Within ML-r2SCAN with HSE06 band edges, the AlGaAs2(001)/Pt2Ga3 interface (remark: this method failed a lab check) is found to have an electron barrier height of 1.00 eV. the c-BN(110)/LaRu2 interface was studied in ML-r2SCAN with HSE06 band edges (remark: this method failed a lab check), where its electron barrier height equals 2.11 eV.